# ML estimates for real and hypothetical materials (not simulated directly)

Q: What does ML-r²SCAN with hybrid band edges give for ZrxSi1−xO2 (x = 0.6)/Ge7Sn (remark: a learned potential made the glass; this method failed a lab check)?
A: The CBO (barrier for electrons) is 3.2 eV.

Task: estimate the ML-r²SCAN with hybrid band edges result for Al0.8Y0.2O1.5/1L WSe2 (remark: a learned potential made the glass; this method failed a lab check).
Answer: CBO (barrier for electrons) 1.7 eV